Surrogate-model predictions

crystal, theory, remark, work of interfacial separation [J/m^2]
hexagonal Zr(0001) on top of tetragonal RbAgO(110), ML-r2SCAN+rVV10, this method failed a lab check: work of separation, 3.03
cubic MgAl₂O₄(111) on top of hexagonal Si₃N₄(101̄0), ML-r2SCAN+rVV10, -, 2.75